Estimates, from a fitted model

# ML-estimated Debye temperature [kelvins]; ML-estimated bulk modulus [GPa]; ML-estimated atomic volume [Å³]
titanium calcium tantalum nitride TiCaTaN₃ is 608 227 11.3
AlSiTe₃ is 190 32.1 29
Nd0.3Y0.7Cu0.4Te2 is 204 51 29
Hf-Al-Pt compound HfAlPt₆ is 298 246 15.2
Si6Co3Au is 465 168 13.5
ruthenium trioxide (RuO₃) is 437 87 11.7
strontium gallium silicide Sr₈Ga₇.₇₄Si₃₈.₂₆ is 418 75 20
rubidium barium fluoride RbBaF₃ is 245 38.0 22